## NaInS2(10-11) (R-3m)/HfO2(010) (Pbca) interface
ML-r2SCAN+rVV10 with HSE06 band edges results
valence offset (film less substrate): 1.8 eV

## P-3m1 MgCl2(0001) on Pa-3 MgSe2(100)
ML-r2SCAN+rVV10 with HSE06 band edges results
valence offset (film less substrate): -3.2 eV